Task: estimate the ML-DFT (r2SCAN) result for LaY$_2$Zr$_6$N$_9$ in I4/mmm.
Answer: E 350 GPa

Task: estimate the ML-r²SCAN+U result for RbCr(SO$_4$)$_2$ in P$\bar{3}$ (temp. 300 K).
Answer: phonon thermal conductivity (κ$_{ph}$) 2.26 W/m·K

Task: estimate the ML-r²SCAN+rVV10 result for Sc$_2$Bi$_4$Se$_9$ in P$\bar{1}$.
Answer: ΔE to next CB 0.10 eV

Q: What does ML-DFT (r2SCAN) give for Ca$_2$FeAgCo in P4/mmm?
A: The intensity reflection coefficient at 450 nm is 53.6 %.